# Predictions of a model fitted to DFT for possibly hypothetical materials (not calculations)

B₁₀CoSr₂ [Pbam, no. 55] was studied in ML-r²SCAN, where its maximum local magnetic moment equals 1.13 Bohr magnetons.
Within ML-r²SCAN, MgO₈Te₃ [C2/c, no. 15] is found to have a R (below E_g) of 0.130.
Within ML-r²SCAN, Al₂CaO₈Si₂ [P3̄c1, no. 165] (T = 300 K) is found to have a phonon frequency below which 90% of the heat is carried of 264 cm⁻¹.
Fe₄HfSi [C2/m, no. 12] was studied in ML-r²SCAN, where its calculated density equals 9.2 g/cc.
Within ML-r2SCAN+rVV10, Ge12H12Br2N2Zn [P-1] is found to have an energy of the next conduction band above the lowest one of 0.15 eV.
Within ML-r²SCAN, HfN₄Sc₃YZr [I4mm, no. 107] is found to have a net spin moment of 0.001 μ_B/atom.
Pd5Zn3 [Fmmm] was studied in ML-r²SCAN, where its ε″ (interband, 1 eV) equals 26.1.
Y7LuN8 [P4332] was studied in ML-r²SCAN, where its calculated density equals 6.40 g/cc.